Estimates, from a fitted model

Columns: ML-estimated melting point [kelvin]; ML-estimated Debye temperature θ_D [K]; ML-estimated bulk modulus [GPa]; ML-estimated average volume per atom [Å^3]; ML-estimated highest phonon frequency [cm⁻¹]
TlLuS2 is 1614, 205, 52, 25, 263
Cr2Sn5 is 879, 237, 67, 21, 207
S2PdCl6 is 390, 155, 11, 26, 518
ClSe2 is 422, 152, 13, 28, 314
Ga4HgTeAs4 is 1180, 255, 66, 25, 274
Eu2AsI is 1570, 181, 32, 34, 144
SrBrI is 944, 156, 25, 35, 148
SrSc2O4 is 2392, 582, 150, 12.6, 670
Cs2NdCl5 is 1022, 157, 17, 34, 242
TiAlAgF8 is 807, 347, 46, 13.2, 784
Sm2FeSe4 is 1669, 231, 65, 24, 234
Ce2Hf2O7 is 2678, 430, 180, 13.7, 677
Fd-3m BaCo2 is 1099, 177, 60, 19.9, 231
Zn2InAgS4 is 1424, 266, 63, 22, 343
Bi3GaO6 is 1235, 275, 76, 15.1, 694